Machine-learning estimates for possibly hypothetical materials (not first-principles results).

crystal & method & remark & result \\
\hline
amorphous Ga₂₅Ge₂₁Te₅₄ & ML-r2SCAN+D3 & a learned potential made the glass & predicted electronic band gap ignoring tail states 1.19 eV \\
amorphous As₄₂Se₅₈ & ML-r2SCAN+D3 & a learned potential made the glass & predicted electronic band gap ignoring tail states 1.68 eV \\
amorphous Se₄₉Si₁₈Te₃₃ & ML-r2SCAN+D3 & a learned potential made the glass & predicted electronic band gap ignoring tail states 1.41 eV \\
amorphous Ga26Se59Te15 & ML-r2SCAN+D3 & a learned potential made the glass & predicted electronic band gap ignoring tail states 1.26 eV \\
amorphous Sr₀.₃₅Si₀.₃₄Y₀.₃₁O₁.₄₉₅ & ML-r2SCAN meta-GGA & a learned potential made the glass & predicted electronic band gap taking tail states into account 4.22 eV \\
amorphous Ga₁₁Sb₁₇Te₇₂ & ML-HSE06 hybrid DFT & a learned potential made the glass & predicted electronic band gap ignoring tail states 1.21 eV \\
amorphous Si₀.₄Al₀.₃₆Mg₀.₂₄O₁.₅₈ & ML-HSE06 hybrid DFT & a learned potential made the glass & predicted electronic band gap taking tail states into account 5.40 eV \\
amorphous Ga₃₂S₆₈ & ML-r2SCAN+D3 & a learned potential made the glass & predicted electronic band gap ignoring tail states 2.05 eV \\
amorphous Ga₁₆Se₃₆Si₂₇Te₂₁ & ML-HSE06 hybrid DFT & a learned potential made the glass & predicted electronic band gap ignoring tail states 2.13 eV \\
amorphous Se67Al33 oxide & ML-r2SCAN meta-GGA & a learned potential made the glass & predicted electronic band gap taking tail states into account 3.32 eV \\
amorphous Sb₅Si₅Te₉₀ & ML-r2SCAN+D3 & a learned potential made the glass & predicted electronic band gap ignoring tail states 0.87 eV \\
amorphous Ge₁₃Sb₈Se₆₃Te₁₆ & ML-r2SCAN+D3 & a learned potential made the glass & predicted electronic band gap ignoring tail states 1.37 eV \\
amorphous Al₀.₆Si₀.₂₆Ta₀.₁₄O₁.₇₇ & ML-r2SCAN meta-GGA & a learned potential made the glass & predicted electronic band gap taking tail states into account 3.97 eV \\
amorphous Sc48Si23Al16Ta13 oxynitride with 40% N & ML-r2SCAN meta-GGA & a learned potential made the glass & predicted electronic band gap taking tail states into account 2.89 eV \\
amorphous Sr59Si36La5 oxide & ML-r2SCAN meta-GGA & a learned potential made the glass & predicted electronic band gap taking tail states into account 3.96 eV \\
amorphous Si₀.₃₈Al₀.₃Ta₀.₁₈Y₀.₁₄OxNy (N/(N+O) = 0.2) & ML-r2SCAN meta-GGA & a learned potential made the glass & predicted electronic band gap taking tail states into account 3.16 eV \\